Machine-learning estimates (not first-principles results).

ML-r2SCAN run on amorphous Si43Ta32Ti25 oxide (remark: a learned potential made the glass) finished: predicted bandgap with tail states = 3.41 eV
ML-r2SCAN run on amorphous Si84Y16 oxynitride with 12% N (remark: a learned potential made the glass) finished: predicted bandgap with tail states = 3.98 eV
ML-r2SCAN run on amorphous Si69Y24Al7 oxide (remark: a learned potential made the glass) finished: predicted bandgap with tail states = 4.75 eV
ML-r2SCAN+D3 run on amorphous As32Sb14Ge14Te30Se10 (remark: a learned potential made the glass) finished: predicted gap without tail states = 1.12 eV